formula & symmetry & method & remark & result \\
\hline
Au9Rh4Ti5Hf6Ba3(001) surface & P2_1, No. 4 & ML-r2SCAN & - & surface energy 0.47 J/m² \\
Ge/In0.125Al0.875P0.8125Sb0.1875 on Ge(110) & - & ML-HSE06 + spin-orbit coupling & this method failed a lab check & hole barrier from the first layer into the second 1.09 eV \\
Ta3NaO8(21-2) surface & P2_1/c, No. 14 & ML-r2SCAN & - & surface energy 1.11 J/m² \\
ScBiS2 & P1, No. 1 & ML-r²SCAN+rVV10 & - & shear modulus 18.4 GPa \\